- Au3Zn2 [Fdd2], Zn and Au on each other's sites, charge: 0: ML-r2SCAN energy to exchange two nearby atoms 0.25 eV